Estimates from a network trained on simulations for known or invented materials (not simulated directly).

Al5CoSc [P4/mmm, tetragonal] by ML-r²SCAN -> ρ_calc 3.57 g/cm^3
Ga3Ba4Zr3 [Pnma, orthorhombic] by ML-r²SCAN -> ρ_calc 5.31 g/cm^3